Properties predicted by machine learning for real and hypothetical materials

## AuCrTe2S6 in C2, (42-3) facet, from the bulk band edges
ML-hybrid DFT (HSE06) results
E_vac − E_CBM: 4.61 eV

## ZnTe in F-43m, Te on Zn's site
ML-hybrid DFT (HSE06) results
remark: further charges may be stable
donor level (1+/0) below Ec: 1.78 eV

## Ge2ZrTiO6 in R3m
ML-GW (G0W0@r²SCAN) results
predicted minimum vertical gap between the valence and conduction bands: 3.90 eV

## Ac2MnN in I4/mcm
ML-DFT (r2SCAN) results
site magnetic moment (max.): 3.41 Bohr magnetons